Estimated by a model fitted to DFT

| crystal | symmetry | case | functional | remark | result |
|---|---|---|---|---|---|
| θ-Al2O3 | - | Ca_Al-Te_O complex | estimated HSE06 | - | pair binding energy at total charge +3 3.24 eV |
| diamond | - | Fe_i interstitial beside a F interstitial | estimated HSE06 | - | complex binding energy, F_i(-1) + Fe_i(+2) → F_i–Fe_i(+1) 3.05 eV |
| HfZrO4 | Pc | substitutional Al on the Zr sublattice paired with Si replacing a Zr atom, an ordered alloy | ML-predicted HSE06 | - | binding energy at E_F = the conduction band's bottom 0.26 eV |
| β-Si3N4 | - | empty Si lattice site paired with substitutional B on the Si site at nearest-neighbour distance | surrogate HSE06 | - | equilibrium binding energy at mid-gap -0.53 eV |
| zircon-type ZrSiO4 | - | C at a site normally held by O as a nearest neighbour of the B_Si substitutional defect | ML-estimated HSE06 | shallow levels aren't counted | +5/+3 charge-state transition energy above the VBM 1.95 eV |
| rock-salt MgO | - | S_O-F_i pair | estimated HSE06 | - | binding energy of the complex formed via S_O(0) + F_i(-1) → S_O–F_i(-1) 0.38 eV |
| silicon | - | Fe interstitial with a single Na interstitial as its nearest neighbour | ML-HSE06 | - | complex binding energy, Fe_i(+1) + Na_i(+1) → Fe_i–Na_i(+2) -0.25 eV |
| zinc-blende GaP | - | interstitial Be atoms [+2] | ML-r2SCAN | - | hopping barrier for long-range diffusion 0.82 eV |
| orthorhombic Si2N2O | - | F substituting for N paired with Fe substituting for Si | estimated HSE06 | - | reaction energy gain for F_N(+1) + Fe_Si(-1) → F_N–Fe_Si(0) 2.77 eV |
| InGaZnO4 | P2/m | W occupying one Zn site in the first coordination shell of F occupying one O site, an ordered alloy | ML-HSE06 | shallow levels aren't counted | location of ε(+5/+4) above the valence band edge 1.27 eV |
| anatase TiO2 | - | H at an interstitial site in the first coordination shell of Si at a site normally held by O | surrogate HSE06 | - | binding energy of the pair in charge state +3 0.32 eV |
| ferroelectric orthorhombic HfO2 | - | one As atom in place of a host Hf atom immediately neighbouring Ta occupying one Hf site | estimated HSE06 | shallow levels aren't counted | thermodynamic charge transition level (+2/0) from the valence band 3.25 eV |